Formula	Theory	Remark	Result
ZrCu₅ in contact with F-terminated diamond(110)	ML-r²SCAN	-	interface energy -3.54 J/m²
amorphous Ge12Te72Ga8S8	ML-r²SCAN with HSE06's shift	a learned potential made the glass; this method failed a lab check	estimated Tauc gap 0.64 eV